formula & symmetry & system & method & remark & transition level above valence band (+1/0) [eV] \\
\hline
HgP$_{2}$ & Pna2$_{1}$ & vacancy on the phosphorus sublattice & ML-DD-RSH-CAM & further charges may be stable & 0.71 \\
Al$_{2}$Sr$_{3}$Te$_{6}$ & C2/c & substitutional gadolinium impurity at the strontium site & ML-hybrid DFT (HSE06) & further charges may be stable; 4f levels left out & 2.06 \\
InAl3As4 & P-43m & Sn on In's site & ML-r2SCAN with HSE06 band edges & further charges may be stable & 2.04 \\
La$_{2}$Se$_{3}$O$_{9}$ & Pnma & substitutional carbon impurity at the oxygen site & ML-hybrid DFT (HSE06) & further charges may be stable & 2.37 \\
CdGeP$_{2}$ & I-42d & phosphorus-on-germanium antisite defect & ML-r2SCAN with HSE06 band edges & further charges may be stable & 1.55 \\
SnO$_{2}$ & Pbcn & substitutional chlorine impurity at the oxygen site & ML-hybrid DFT (HSE06) & further charges may be stable & 3.14 \\
Cs$_{8}$SbNb$_{7}$O$_{24}$ & R3 & cesium-on-antimony antisite defect & ML-hybrid DFT (HSE06) & further charges may be stable & 1.29 \\
CuLaSe$_{2}$ & P2$_{1}$/c & hydrogen interstitial & ML-r2SCAN with HSE06 band edges & further charges may be stable & 0.67 \\
CaCo2O4 & Pnma & interstitial Co & ML-r2SCAN with HSE06 band edges & further charges may be stable & 2.26 \\
ScLiTe$_{2}$ & P-3m1 & tellurium self-interstitial & ML-hybrid DFT (HSE06) & further charges may be stable & 0.15 \\
CdSe & F-43m & Lu on Cd's site & ML-hybrid DFT (HSE06) & further charges may be stable & 1.50 \\
ZnInHfN3 & Cc & Nb on Hf's site & ML-r2SCAN with HSE06 band edges & further charges may be stable & 2.41 \\
TaLaSrO$_{5}$ & C2/c & substitutional fluorine impurity at the oxygen site & ML-r2SCAN with HSE06 band edges & further charges may be stable & 4.75 \\
SnHgCu$_{2}$Te$_{4}$ & I-42m & substitutional lanthanum impurity at the mercury site & ML-hybrid DFT (HSE06) & further charges may be stable & 0.37 \\
In3AlN4 & P-43m & In vacancy & ML-hybrid DFT (HSE06) & further charges may be stable & 1.29 \\
TlIrMgH$_{6}$ & P312 & hydrogen self-interstitial & ML-hybrid DFT (HSE06) & further charges may be stable & 1.70 \\